Crystal, Symmetry, Theory, Plasma frequency [eV]
Sr2Pd3GaAl4, P-43m, ML-r2SCAN meta-GGA, 4.90
Mn2BiZn2, P3121, ML-r2SCAN meta-GGA, 2.31
GaZn₂Pt, P6₃/mmc, ML-r2SCAN meta-GGA, 6.34
In₃AuY₃Ge₂, P6̄2m, ML-r2SCAN meta-GGA, 3.51